Estimates, from a fitted model

For each compound: ML-estimated fundamental band gap [electron volts]; ML-estimated melting point [K]; ML-estimated formation enthalpy [eV/atom]
NiSe₀.₁₃S₁.₈₇ 0.45, 1193, -0.42
Ge0.05Se0.95Pb0.95O0.05 0.30, 1249, -0.50
Li3Sn2BPdS9 1.89, 910, -0.78
Nb₀.₀₂V₁.₉₈Ni₃O₈ 2.33, 1607, -1.9
BiOBr₀.₉I₀.₁ 2.29, 884, -1.2
Y₀.₅La₀.₅NiSb (No. 216) 0.17, 1660, -1.0
Cd₃Bi₁.₆Sb₀.₄S₂Cl₈ 3.08, 764, -1.0
N₀.₈C₀.₂ 4.62, 325, 0.64